| crystal | symmetry | case | method | remark | result |
|---|---|---|---|---|---|
| cubic Ga2TeS2 | No. 199 | - | ML-r2SCAN+rVV10 | - | ΔE_f -0.63 eV atom⁻¹ |
| Ga0.625In0.375As/AlP0.3125As0.6875 heterojunction grown on In0.375Ga0.625As(001) | - | - | ML-HSE06 + spin-orbit coupling | this method failed a lab check | conduction-band edge of AlAs0.6875P0.3125 above that of In0.375Ga0.625As 0.39 eV |
| Zr4IrPd | P4/mcc | (210) surface | ML-r2SCAN meta-GGA | - | WF 3.79 eV |
| cubic PtMgSi | No. 198 | - | ML-r2SCAN meta-GGA | - | electrical resistivity at 300 K 25.3 uOhm cm |
| Tb2OSe2 | Cmc21 | - | ML-r2SCAN meta-GGA | - | valence-band hole effective mass 0.75 m_0 |
| monoclinic TaHfLaSrS4N2 | No. 7 | - | ML-HSE06 hybrid DFT | - | static dielectric constant ε_0 39.7 |
| PtY gate electrode on HfO2, with 7 O/nm² at the interface | - | - | ML-r2SCAN meta-GGA | a learned potential made the glass; this method failed a lab check | effective work function of the metal on the dielectric 3.96 eV |
| hexagonal Zn3Pd2Zr | No. 191 | - | ML-r2SCAN meta-GGA | - | ΔE_f -0.50 eV atom⁻¹ |